Machine-learning estimates, not calculations

crystal & theory & remark & work of separation per unit area [J m-2] \\
\hline
D88 pentatitanium trisilicide (10-10) deposited on cubic antiperovskite Sr3BiN (110) & ML-estimated r2SCAN+rVV10 & this method failed a lab check: work of separation & 2.07 \\